Estimates, from a fitted model

For each compound: ML-estimated thermal conductivity [W/(cm K)]; ML-estimated Hill shear modulus [gigapascals]; ML-estimated highest zone-center phonon frequency [cm⁻¹]
CsLi5O3 = 0.027, 28.2, 602
K5GeP3 = 0.012, 10.2, 368
cubic KCoSb (F-43m) = 0.046, 13.6, 262
Ga5Lu3O12 = 0.074, 90, 774
La0.96Sn0.04Se = 0.15, 30.4, 183
Ba2GaScS5 = 0.011, 27.9, 430
Ba2MgAs2 = 0.010, 20.9, 250
NbAg3S3.8Se0.2 = 0.0079, 12.1, 424
Ga2GeO5 = 0.063, 66, 957
InAs0.56P0.44 = 0.16, 31.4, 316
Cs2Cd3B6C3O19 = 0.019, 29.0, 1752
SrCdSn = 0.017, 27.1, 158
MnAgF3 = 0.017, 23.3, 431
TlSb0.5Bi0.5Te2 = 0.0080, 19.4, 114
magnesium germanium phosphide = 0.21, 32.9, 404
Na3ScSe3 = 0.017, 16.5, 270